Estimates from a network trained on simulations for known or invented materials (not first-principles results).

Q: What does ML-r2SCAN give for Tl3KRb2F6 [C2/m]?
A: The highest phonon frequency is 319 cm-1.

Task: estimate the ML-r2SCAN result for C22H42 [P-1].
Answer: highest phonon frequency 3194 cm-1